{"formula": "melt-quenched amorphous Ag33Ge41Te26", "xc": "ML-r²SCAN+rVV10", "remark": "a learned potential made the glass", "energy of formation [eV atom⁻¹]": 0.12}
{"formula": "melt-quenched amorphous 41.2TeO2·21.2Ta2O5·37.6SiO2", "xc": "ML-r²SCAN+rVV10", "remark": "a learned potential made the glass", "energy of formation [eV atom⁻¹]": -2.37}
{"formula": "melt-quenched amorphous 40.3TiO2·18.8Ta2O5·29.9BaO·11Nb2O5", "xc": "ML-r²SCAN+rVV10", "remark": "a learned potential made the glass", "energy of formation [eV atom⁻¹]": -3.20}
{"formula": "melt-quenched amorphous Sb39B13C29N19 (2.285 g/cc)", "xc": "ML-r²SCAN+rVV10", "remark": "a learned potential made the glass", "energy of formation [eV atom⁻¹]": -0.06}
{"formula": "melt-quenched amorphous 58.2HfO2·25.5Ta2O5·16.3B2O3", "xc": "ML-r²SCAN+rVV10", "remark": "a learned potential made the glass", "energy of formation [eV atom⁻¹]": -3.18}
{"formula": "melt-quenched amorphous Ge54S46", "xc": "ML-r²SCAN+rVV10", "remark": "a learned potential made the glass", "energy of formation [eV atom⁻¹]": -0.12}
{"formula": "melt-quenched amorphous Bi78Ag16Se6", "xc": "ML-r²SCAN+rVV10", "remark": "a learned potential made the glass", "energy of formation [eV atom⁻¹]": 0.08}
{"formula": "a-Nb51Y29Ag20", "xc": "ML-r²SCAN+rVV10", "remark": "a learned potential made the glass", "energy of formation [eV atom⁻¹]": 0.19}
{"formula": "a-Ni60Al40", "xc": "ML-r2SCAN", "remark": "a learned potential made the glass", "energy of formation [eV atom⁻¹]": -0.41}
{"formula": "melt-quenched amorphous 52.3ZnO·45.1TiO2·2.6In2O3", "xc": "ML-r²SCAN+rVV10", "remark": "a learned potential made the glass", "energy of formation [eV atom⁻¹]": -2.52}
{"formula": "a-Fe59Nb8B33", "xc": "ML-r2SCAN", "remark": "a learned potential made the glass", "energy of formation [eV atom⁻¹]": -0.05}
{"formula": "amorphous Si85Al15 oxynitride with 5% N", "xc": "ML-r²SCAN+rVV10", "remark": "a learned potential made the glass", "energy of formation [eV atom⁻¹]": -2.86}
{"formula": "amorphous Co55Fe24Zr16Si5", "xc": "ML-r2SCAN", "remark": "a learned potential made the glass", "energy of formation [eV atom⁻¹]": -0.06}
{"formula": "melt-quenched amorphous 64Al2O3·19Ta2O5·11Na2O·6La2O3", "xc": "ML-r²SCAN+rVV10", "remark": "a learned potential made the glass", "energy of formation [eV atom⁻¹]": -3.16}
{"formula": "melt-quenched amorphous 63SiO2·26.7B2O3·10.3P2O5", "xc": "ML-r²SCAN+rVV10", "remark": "a learned potential made the glass", "energy of formation [eV atom⁻¹]": -2.69}
{"formula": "a-Zr68P32", "xc": "ML-r2SCAN", "remark": "a learned potential made the glass", "energy of formation [eV atom⁻¹]": -0.91}